Predictions of a model fitted to DFT for known or invented materials (not first-principles results):

We ran ML-DFT-r2SCAN on melt-quenched amorphous La15.3Al8.6Si8.2Hf5.2O62.7 (remark: a learned potential made the glass) and found that its zero-frequency dielectric constant is 15.4.